According to ML-r2SCAN with HSE06 band edges, a Mg vacancy in ordered Mg0.5Zn0.5GeAs2 in I-4 (remark: further charges may be stable) has an acceptor level (0/-) above Ev of 0.2 eV.
According to ML-r2SCAN+rVV10 with HSE06 band edges, the P4/nmm NdOCl(001)/P-3m1 CaMg2N2(0001) heterointerface (remark: 4f levels left out) has a valence band offset of NdOCl with respect to CaMg2N2 of -4.6 eV.
According to ML-r2SCAN+rVV10, HgMg4ZnTe2Se4 in C2 has a predicted energy band gap of 1.9 eV.
According to ML-r2SCAN+rVV10, 1L-ZrNCl contacted by Ir(110) has an unrelaxed interfacial cleavage energy of 0.6 J/m^2.
According to ML-r2SCAN, a Mg3Pd20P6(210) slab in Fm-3m has a DFT-r2SCAN adsorption energy of atomic hydrogen of -0.5 eV.
At the ML-r2SCAN with HSE06's shift level, amorphous As65Se19Te16 (remark: a learned potential made the glass; this method failed a lab check) shows a predicted band gap energy by the Tauc method of 0.9 eV.
At the ML-r2SCAN with hybrid band edges level, an a-Si0.7Al0.3O1.85/InGaAs2 stack (remark: a learned potential made the glass; this method failed a lab check) shows a conduction-edge offset (Si0.7Al0.3O1.85 minus InGaAs2) of 4.5 eV.
At the ML-r2SCAN+rVV10 level, C12H8Ag2MnN8 in P21/c shows a rigidity modulus of 7 GPa.
According to ML-r2SCAN+rVV10 with HSE06 band edges, a P6_3/mmc WB2(10-12) contact to P2_12_12_1 BaGeO3(001) (remark: this method failed a lab check) has an Ec − EF at the interface of 0.9 eV.
At the ML-r2SCAN level, Ni5Zn3Ga2 in R-3m shows a B0 of 171 GPa.
At the ML-r2SCAN+rVV10 level, La2Sc2SnSiO in C2/m shows a rigidity modulus of 48 GPa.
According to ML-r2SCAN+rVV10, AlSnTaO6 in P4_2nm has an E_form of -2.8 eV atom⁻¹.
According to ML-r2SCAN+rVV10, FrTaWN4 in R-3m has an E_form of -0.8 eV atom⁻¹.
According to ML-r2SCAN, AcTiO3Cl in C2/m has a hole eff. mass of 4 mₑ.
At the ML-HSE06 level, LiTlCl2 in R-3m shows a predicted energy band gap of 3.6 eV.
At the ML-r2SCAN+rVV10 with HSE06 band edges level, an I atom occupying an O lattice site in WO(P2O7) in C2/m (remark: further charges may be stable) shows an acceptor level (0/-) above Ev of 3.4 eV.
At the ML-r2SCAN level, the a-HfO2/crystalline Ti3Tl interface (remark: a learned potential made the glass; this method failed a lab check) shows an effective workfunction Φ_eff of 3.7 eV.
According to ML-r2SCAN, La2SnSe in C2/c has a predicted energy band gap of 0.0 eV.
According to ML-r2SCAN, a V3SnO6(013) slab in P2_1/m has a surface energy of 0.7 J/m^2.
At the ML-r2SCAN level, Ni2RhB in Cmcm shows a predicted energy band gap of 0.0 eV.
According to ML-r2SCAN, a CaAu2Sc2(011) slab in Ima2 has an E_vac − EF of 3.0 eV.
At the ML-r2SCAN level, a SrDyZnAsO7(100) slab in P2/c (from the bulk band edges) (remark: 4f levels left out) shows an ionization potential (IP) of 6.3 eV.
According to ML-r2SCAN+rVV10, P41212 TeO2(101) on P63/mmc SrAgP(10-10) (remark: this method failed a lab check) has a work of separation of 0.9 J/m^2.
According to ML-HSE06, NaLa(NH2)4 in C2/c has an ε∞ of 2.8.
According to ML-r2SCAN+U, Ta2ZnFeMo2O8 in P-1 has a rigidity modulus of 60 GPa.
At the ML-r2SCAN level, TaCrRuSi in F-43m shows a rigidity modulus of 107 GPa.
At the ML-HSE06+SOC level, the interface of InxGa1−xP (x = 0.3125) with AlAs (substrate: GaAs0.375P0.625(001)) (remark: this method failed a lab check) shows a valence band offset of In0.3125Ga0.6875P with respect to AlAs of 0.0 eV.
At the ML-r2SCAN with HSE06 band edges level, H at an interstitial site in ordered LiTa0.25Nb0.75O3 in R3 (under the most favorable growth conditions for the defect) (remark: further charges may be stable) shows a midgap formation energy of -0.1 eV.
At the ML-r2SCAN+rVV10 level, Ta–Sb–Te–Se glass (9 at.% Ta, 19 at.% Sb, 23 at.% Te and 49 at.% Se) (remark: a learned potential made the glass) shows a per-atom formation energy of -0.2 eV atom⁻¹.
At the ML model of a dielectric-dependent hybrid+SOC level, the interface of Ba0.5Sr0.5Sn0.5Ti0.5O3 with BiInO3 (substrate: PbHfO3(001)) (remark: this method failed a lab check) shows a conduction band offset of BiInO3 with respect to Ba0.5Sr0.5Sn0.5Ti0.5O3 of -0.4 eV.
At the ML-r2SCAN level, a single niobium impurity atom in face-centered cubic aluminum shows an E_sol relative to the pure solute element of -1.1 eV.
According to ML-r2SCAN+D3, Si–As–Te–Se glass (10 at.% Si, 18 at.% As, 20 at.% Te and 52 at.% Se) (remark: a learned potential made the glass) has a ΔE_form of -0.1 eV atom⁻¹.